Estimated by a model fitted to DFT

Crystal; Theory; Remark; Work of separation [J m⁻²]
F-43m InAs(110) on R-3m NaInSe2(10-14); ML-r²SCAN+rVV10; -; 0.47
Fm-3m Be2C(111) on P63/mmc LiO(0001); ML-r²SCAN+rVV10; -; 3.05
RbSmS₂ (101̄4) (R3̄m) covered by YNiSb (110) (F4̄3m); ML-r²SCAN+rVV10; -; 0.99
In (001) (I4/mmm) covered by ScPt₃ (110) (Pm3̄m); ML-r²SCAN+rVV10; -; 3.47
CuAu₃ (100) (Pm3̄m) covered by TaGe₂ (101̄0) (P6₂22); ML-r²SCAN+rVV10; -; 2.7
Fm-3m PmPo(100) on P63/mmc Nb2AlC(0001); ML-r²SCAN+rVV10; -; 2.44
Hf (101̄0) (P6₃/mmc) covered by Ti₂GaN (0001) (P6₃/mmc); ML-r²SCAN+rVV10; -; 4.07
Li (100) (Im3̄m) covered by Au (110) (Fm3̄m); ML-r²SCAN+rVV10; -; 2.9
P4/nmm LaOBr(001) on Pm-3m CsAu(100); ML-r²SCAN+rVV10; -; 0.38
R-3m PtTe(0001) on P4/mmm TaRu(110); ML-r²SCAN+rVV10; -; 2.31
I4/mmm WSi2(001) on Pm-3m TlCl(110); ML-r²SCAN+rVV10; this method failed a lab check: work of separation; 0.74
AgScSe₂ (0001) (P3̄m1) covered by VNi₃ (101) (I4/mmm); ML-r²SCAN+rVV10; this method failed a lab check: work of separation; 2.18
Si (100) (Fd3̄m) covered by NbGa₃ (101) (I4/mmm); ML-r²SCAN+rVV10; this method failed a lab check: work of separation; 2.52
TiN (100) (Fm3̄m) covered by NbAs (101) (I4₁md); ML-r²SCAN+rVV10; -; 1.54
Pm-3m MgAu(110) on I4/mcm TlInSe2(110); ML-r²SCAN+rVV10; this method failed a lab check: work of separation; 0.96
P63/mmc Ti(0001) on P2/c InNbO4(110); ML-r²SCAN+rVV10; this method failed a lab check: work of separation; 3.94